Surrogate-model predictions

At the ML-predicted r2SCAN+rVV10 level, P4132 Mo3Al2C(110) on P213 RuSi(110) (remark: this method failed a lab check: work of separation) shows a work of separation per unit area of 4.44 J m-2.
At the ML-predicted r2SCAN+rVV10 level, the Im$\bar{3}$m Fe(100)/Fm$\bar{3}$m Th(110) interface shows a work of separation per unit area of 3.54 J m-2.
At the ML-predicted r2SCAN+rVV10 level, the Pm$\bar{3}$m Ti$_3$InN(100)/Pm$\bar{3}$m AuZn(110) interface shows a work of separation per unit area of 2.73 J m-2.
According to ML-predicted r2SCAN+rVV10, the Cmc2$_1$ Cs$_2$Se$_3$(110)/Fm$\bar{3}$m Li$_2$Te(111) interface has a work of separation per unit area of 0.27 J m-2.
According to ML-predicted r2SCAN+rVV10, the Pm$\bar{3}$m ScPd$_3$(111)/R$\bar{3}$m Y$_2$C(0001) interface has a work of separation per unit area of 3.14 J m-2.
According to ML-predicted r2SCAN+rVV10, the Im$\bar{3}$m Mo(110)/Cmc2$_1$ Bi$_2$SiO$_5$(110) interface (remark: this method failed a lab check: work of separation) has a work of separation per unit area of 2.19 J m-2.
At the ML-predicted r2SCAN+rVV10 level, the C2/m MnPS$_3$(001)/P6$_3$/mmc ScAl$_3$C$_3$(0001) interface shows a work of separation per unit area of 1.16 J m-2.
At the ML-predicted r2SCAN+rVV10 level, Be(0001) bonded to Mo-terminated A15-type Mo$_3$Si(001) (remark: this method has passed no lab check, and failed one on pairs that react) shows an interface separation energy of 3.26 J m-2.
At the ML-predicted r2SCAN+rVV10 level, Fe(110) bonded to Ga-terminated 211 MAX-type Ti$_2$GaC(0001) (remark: this method has passed no lab check, and failed one on pairs that react) shows an interface separation energy of 3.97 J m-2.
According to ML-predicted r2SCAN+rVV10, the P$\bar{6}$m2 InSe(0001)/P2/c YTaO$_4$(010) interface has a work of separation per unit area of 0.31 J m-2.
According to ML-predicted r2SCAN+rVV10, the Fm$\bar{3}$m TiN(100)/Pnnm OsSb$_2$(101) interface (remark: this method failed a lab check: work of separation) has a work of separation per unit area of 1.41 J m-2.
At the ML-predicted r2SCAN+rVV10 level, the Pnma ZrPtGe(100)/Fm$\bar{3}$m LiH(100) interface (remark: this method failed a lab check: work of separation) shows a work of separation per unit area of 1.16 J m-2.
According to ML-predicted r2SCAN+rVV10, Re(0001) bonded to C(0001) (graphite type) (remark: this method failed its lab check) has an interface separation energy of 0.71 J m-2.
According to ML-predicted r2SCAN+rVV10, the P4/nmm AcOCl(001)/F$\bar{4}$3m InP(100) interface has a work of separation per unit area of 0.66 J m-2.
At the ML-predicted r2SCAN+rVV10 level, the P2$_1$ Te$_2$O$_5$(001)/P6$_3$/mmc Na$_3$Sb(0001) interface shows a work of separation per unit area of 1.47 J m-2.
At the ML-predicted r2SCAN+rVV10 level, Ti(0001) bonded to MnP-type NiGe(111) (remark: this method has passed no lab check, and failed one on pairs that react) shows an interface separation energy of 4.2 J m-2.